Machine-learning estimates, not calculations

At the surrogate HSE06 level, the nearest-neighbour pair of a single Al atom replacing Hf and N at an interstitial site in HfO2 (Pca21) shows a binding energy for Al_Hf(-1) + N_i(+3) → Al_Hf–N_i(+2) of 2.36 eV.